Machine-learning estimates, not calculations

| crystal | space group | case | method | result |
|---|---|---|---|---|
| diamond cubic Si | Fd-3m | nearest-neighbor pair of a Si atom at an interstitial site and interstitial Fe | estimated HSE06 | Fermi-level-dependent binding energy at the valence band's top 0.1 eV |
| HfO2 | Pca21 | Si substituting for Hf next to Br occupying one O site | ML-HSE06 | binding energy (positive if they attract) (Br_O(0) + Si_Hf(-2) → Br_O–Si_Hf(-2)) 1.37 eV |
| β-Ga2O3 | - | nearest-neighbor pair of Si on the Ga site and a Fe atom occupying a Ga site | ML-HSE06 | E_B (neutral) 0.86 eV |
| α-quartz SiO2 | - | Ba_Si-F_O complex | estimated HSE06 | charge-conserving binding energy for Ba_Si(-1) + F_O(+1) → Ba_Si–F_O(0) 3.51 eV |
| bixbyite In2O3 | Ia-3 | single Sc atom replacing In next to interstitial Cu | surrogate HSE06 | binding energy for all-neutral constituents 0.28 eV |
| monoclinic ZrO2 | P21/c | nearest-neighbor pair of indium replacing a zirconium atom and a hafnium atom occupying a zirconium site | ML-predicted HSE06 | binding energy (positive if they attract) (Hf_Zr(0) + In_Zr(+1) → Hf_Zr–In_Zr(+1)) -0.02 eV |
| 4H-SiC | - | P_C-V_Si pair | ML-estimated HSE06 | binding energy for E_F pinned at the conduction band's bottom 3.77 eV |
| rutile SnO2 | - | nearest-neighbor pair of indium at a tin site and a Be_Sn substitution | ML-estimated HSE06 | neutral complex dissociation energy 1.07 eV |
| zinc-blende GaAs | - | C_Ga-Cl_As complex | ML-predicted HSE06 | binding energy (attraction positive) for C_Ga(+1) + Cl_As(+2) → C_Ga–Cl_As(+3) -0.11 eV |
| zinc-blende ZnS | F-43m | nearest-neighbor pair of an extra, interstitial Cl atom and Ti substituting for Zn | ML-predicted HSE06 | pair binding energy for a Fermi level at mid-gap 0.97 eV |
| ZrSiO4 | I41/amd | Ni migration by the interstitial mechanism, zircon-type, charge +1 | ML-r2SCAN | long-range migration barrier 0.37 eV |
| rutile GeO2 | - | nearest-neighbor pair of a missing O atom and K on the Ge site | ML-HSE06 | binding energy (positive if they attract) (K_Ge(-2) + v_O(+2) → K_Ge–v_O(0)) 3.32 eV |
| MgO | Fm-3m | La substituting Mg and migrating via a Mg vacancy with charge -1, rock-salt | estimated HSE06 | migration barrier 2.91 eV |
| wurtzite GaN | P63mc | complex of a Te_N substitution and a Cu interstitial | ML-estimated HSE06 | defect-pair binding energy for Te_N(+1) + Cu_i(-1) → Te_N–Cu_i(0) 1.03 eV |
| 2H-WS2 | P63/mmc | substitutional Nb on the W sublattice paired with Sn substituting for W | ML-estimated HSE06 | Fermi-level-dependent binding energy at the valence band's top -0.12 eV |
| HfZrO4 | - | +1 state of Ta on interstitial sites, ordered ferroelectric | ML-predicted r2SCAN | kinetic barrier to long-range diffusion 2.01 eV |